Machine-learning estimates, not calculations

compound, symmetry, case, method, result
α-Al2O3, R-3c, oxygen vacancy beside sodium on the aluminum site, surrogate HSE06, binding energy of the pair in charge state -2 0.61 eV
polar orthorhombic HfO2, Pca21, Al replacing a Hf atom paired with substitutional Ca on the Hf sublattice, ML-predicted HSE06, binding energy for E_F pinned at the host's own trapped hole's level 1.44 eV
CuAu-I ordered InGaAs2, P-4m2, "complex of a vacant arsenic site and an extra, interstitial potassium atom, an ordered alloy", ML-estimated HSE06, complex binding energy with E_F at the conduction band's bottom 0.32 eV
2H-MoS2, -, Nb atom occupying a Mo site next to a Si_Mo substitution, surrogate HSE06, Fermi-level-dependent binding energy at the valence band's top 0 eV
wurtzite AlN, -, nearest-neighbor pair of Zr substituting for Al and Mn on the Al site, surrogate HSE06, defect-pair binding energy for Mn_Al(+1) + Zr_Al(+1) → Mn_Al–Zr_Al(+2) -0.34 eV
monoclinic ZrO2, P21/c, Al on Zr's site next to Be on Zr's site, ML-predicted HSE06, binding energy (positive if they attract) (between neutral defects) 1.41 eV
wurtzite GaN, -, nearest-neighbor pair of a K_i interstitial and a Hf atom occupying a Ga site, surrogate HSE06, "energy lowering upon pairing, Hf_Ga(+1) + K_i(+1) → Hf_Ga–K_i(+2) -0.35 eV"
Si-I, -, nearest-neighbor pair of Pd on the Si site and a N atom occupying a Si site, estimated HSE06, binding energy (positive if they attract) (between neutral defects) 1.55 eV